A fitted model's guesses for real and hypothetical materials:

ML-r²SCAN+rVV10 with HSE06 band edges run on Ag2ZnSnS4 (103)/AlF3 (0001) interface, coincidence cell 2 finished: conduction offset (film less substrate) = -3.5 eV
ML-r²SCAN+rVV10 run on La2MoCoTe6 (lanthanum molybdenum cobalt telluride) [P2/c, no. 13] finished: magnetisation = 0.02 T
ML-r2SCAN run on Nb-Zn-Ni-Rh compound Nb8Zn9Ni4Rh3 [P6_3/mmc, no. 194] finished: resistivity times mean free path = 21 ×10⁻¹⁶ Ω m²
ML-r²SCAN+SOC run on Y2S6O21 [P-1, no. 2] finished: valence spin splitting = 0.0 meV
ML-r2SCAN run on Ru-V compound Ru3V [Pm-3m, no. 221] finished: spin polarisation of current = 1 %
ML-r2SCAN run on SrMgAsCl [P4/nmm] finished: estimated least direct gap slope with log volume = 0.7 eV
ML-r2SCAN run on Zr-Rh-Ni compound ZrRhNi2 [P4/mmm, no. 123] finished: mean sound speed = 3.5 km/s
ML-r²SCAN+rVV10 run on C12H12Li6O2 [P21/c] finished: distance to the next conduction band = 0.0 eV